Learned estimates of DFT results for possibly hypothetical materials (not simulated directly)

Crystal	Space group	Functional	Bare plasma frequency ωpl [eV]
Zr3Ta2N4	P6_3/mmc	ML-r2SCAN	3.23
NiPd3Sb2	Cmc2_1	ML-r2SCAN	3.05